Learned estimates of DFT results for possibly hypothetical materials:

Ge0.96875Si0.03125/Ge0.6875Si0.3125 heterostructure, strained to In0.0625Ga0.9375As (001); ML-HSE06 + spin-orbit coupling (remark: this method failed a lab check); valence band discontinuity ΔEv (positive if higher in Si0.03125Ge0.96875): 0.18 eV